compound  space group  case  theory  remark  result
KY3F10  Fm-3m, cubic  Ba-for-K substitution, in the growth that favours it most  ML-r2SCAN with HSE06 band edges  further charges may be stable  defect formation energy E^f for a mid-gap Fermi level -2.46 eV
BiPSe3  P21/c  Se vacancy, in the growth that favours it most  ML-r2SCAN+rVV10 with HSE06 band edges  further charges may be stable  defect formation energy E^f for a mid-gap Fermi level 0.73 eV
KSc3As2O2  P-4m2, tetragonal  Li interstitial  an ML model of the study of a defect (r2SCAN, against HSE06's band edges)  further charges may be stable  defect formation enthalpy at mid-gap EF under the growth conditions most favourable to the defect 0.38 eV
KCsTe  Pnma, orthorhombic  interstitial Cs, in the growth that favours it most  ML-r2SCAN+rVV10 with HSE06 band edges  further charges may be stable  defect formation energy E^f for a mid-gap Fermi level 0.55 eV